Estimated by a model fitted to DFT

[surrogate HSE06] α-quartz SiO2 (P3_221), Sr–Be complex (SrSi–BeSi) (remark: shallow levels aren't counted): (−/2−) thermodynamic transition level above the valence band edge = 3.67 eV
[surrogate HSE06] diamond cubic Si (Fd-3m), Sn on Si's site next to interstitial Mn (remark: shallow levels aren't counted): (+/0) thermodynamic transition level above the valence band edge = 1.03 eV
[ML-predicted HSE06] m-HfO2, Y–P complex (YHf–PO) (remark: shallow levels aren't counted): (+/0) thermodynamic transition level above the valence band edge = 2.64 eV
[surrogate HSE06] monoclinic Hf1 O4 Zr1 (Pc), Ta–Ge complex (TaHf–GeZr), chemically ordered alloy (remark: shallow levels aren't counted): (+/−) thermodynamic transition level above the valence band edge = 4.05 eV